formula, space group, case, method, remark, ionization potential [eV]
BiAuO3, Pnma, "(100) surface, from the bulk band edges", ML-HSE, -, 6.5
(100) Rb3TcPb4 surface, Pmmn, from the bulk band edges, ML-HSE, -, 3.0
Ba2Fe3O3Te2, Pbam, "(010) surface, from the bulk band edges", ML-r²SCAN, -, 3.3
(001) La7ThTa7SiO32 surface, P1, from the bulk band edges, ML-r²SCAN, -, 6.6
(001) Sr2PaScBi4 surface, P2/m, from the bulk band edges, ML-HSE, -, 2.8
(0001) SrCuRhS3 surface, P-31m, from the bulk band edges, ML-r²SCAN, -, 4.3
(001) ordered BeTe0.6Se0.4 surface, I-4m2, from the bulk band edges, ML-r²SCAN, -, 5.3
(110) ZnSc2Se4 spinel surface, -, from the bulk band edges, ML-HSE, -, 6.1
(0001) Rb3Tm(AsO4)2 surface, P-3m1, from the bulk band edges, ML-HSE, 4f levels left out, 6.4
(10-1) ordered Sn0.75Ge0.25O2 surface, P2, from the bulk band edges, ML-HSE, -, 9.1
(100) Li8Cu12P10S35 surface, P212121, from the bulk band edges, ML-HSE, -, 6.0
S, Fd-3m, "(111) surface, from the bulk band edges", ML-r²SCAN, -, 6.2
(10-14) K2Pb(SeO4)2 surface, R-3m, from the bulk band edges, ML-r²SCAN, -, 7.0
(110) HgCrO4 surface, C2/m, from the bulk band edges, ML-HSE, -, 8.1
(150) V2WO8 surface, Cmm2, from the bulk band edges, ML-HSE, -, 9.1
(010) HfSe2 surface, Pbca, from the bulk band edges, ML-HSE, -, 6.2
(101) RbTl2F12 surface, P-1, from the bulk band edges, ML-r²SCAN+rVV10, -, 9.6
(10-2) LiPuHfMo2Se2S6 surface, P-1, from the bulk band edges, ML-r²SCAN+rVV10, -, 5.3
(0001) FrNaPbF6 surface, P312, from the bulk band edges, ML-HSE, -, 9.0
(101) Ca2TiO4 surface, Imma, from the bulk band edges, ML-HSE, -, 4.3
(01-18) CsAtF2 surface, R-3m, from the bulk band edges, ML-r²SCAN, -, 5.4
(110) BaAl4Sb2O12 surface, I4/m, from the bulk band edges, ML-r²SCAN, -, 6.0
(21-34) Ca3WO6 surface, R-3, from the bulk band edges, ML-HSE, -, 6.2
MgCd8TeS8, P-31m, "(0001) surface, from the bulk band edges", ML-r²SCAN, -, 5.9